Within an ML model of a dielectric-dependent hybrid+SOC, a β-AlInxGa1−xO3 (x = 0.5)/β-Al0.5In0.25Ga1.25O3 heterostructure, coherently strained to (010)-oriented β-Al0.5In0.5GaO3 (remark: this method failed a lab check) is found to have a conduction-band offset (β-Al0.5In0.25Ga1.25O3 minus β-AlIn0.5Ga0.5O3) of 0.12 eV.

Within ML-r2SCAN, SrMgOsO6 (P312) (at T = 300 K) is found to have an isotope-pure lattice thermal conductivity (LTC) of 3.5 W/m-K.

Within ML-r2SCAN, V_{N}⁰ in LaSc4N5 (I4/m) (N-rich limit) is found to have a formation energy E_f of 2.20 eV.

the interface between Mg0.7Ga0.3O1.15 and GaN was studied in ML-r2SCAN with hybrid band edges (remark: a learned potential made the glass; this method failed a lab check), where its conduction band offset (barrier for electrons) equals 0.67 eV.

a VB2/SiGe(110) Schottky contact was studied in ML-r2SCAN, where its interface energy equals 1.52 J m-2.

Within ML-r2SCAN, a Cu/GaAs(110) Schottky contact is found to have an interface energy of 1.15 J m-2.

Within ML-r2SCAN, the (10-10) surface of BaPd (P63/mmc) is found to have a surface energy σ of 0.54 J m-2.

Within ML-r2SCAN+rVV10 with HSE06 band edges, Zn(0001) deposited on polar orthorhombic hafnia-structured HfO2(100) is found to have a barrier height ΦBn of 1.45 eV.

O3-KCrS2 was studied in ML-HSE06, where its optical permittivity ε_opt equals 5.83.

the cubic BAs(111)A/cubic InSb(111)A interface was studied in ML-r2SCAN+rVV10 with HSE06 band edges, where its valence-band offset (BAs minus InSb) equals -0.13 eV.

Ba2Y2Ni3C5 (C2/m) was studied in ML-r2SCAN, where its B0 equals 82 GPa.

Within ML-r2SCAN, amorphous Si54Ta46 oxide (remark: a learned potential made the glass) is found to have an energy of formation of -2.92 eV per atom.